| formula | space group | theory | m$_h$ [m_e] |
|---|---|---|---|
| USc$_2$Sr$_3$N$_6$ | #12 | ML-DFT-r2SCAN | 1.16 |
| Ba3Ni2O5 | P-1 | ML-r2SCAN+U | 8.0 |
| AlCoNiO$_4$ | #91 | ML-r2SCAN+U | 5.8 |
| Sn$_3$Ca$_2$Te$_7$ | #4 | ML-r2SCAN+rVV10 | 1.09 |
| UInICl$_4$ | #11 | ML-r2SCAN+U | 4.4 |
| Mn$_3$TeO$_6$ | #146 | ML-r2SCAN+U | 5.0 |
| TlGa$_5$O$_6$H$_6$F$_{12}$ | #2 | ML-DFT-r2SCAN | 9.2 |
| CdLi$_6$Br$_8$ | #225 | ML-r2SCAN+rVV10 | 1.75 |